Rough figures, taken from calculations and perturbed at random

Calculations on lutetium replacing hafnium neighboring fluorine replacing oxygen in m-hafnium oxide with approximate DFT-HSE06 yield a transition level above valence band (+1/0) of -0.32 eV.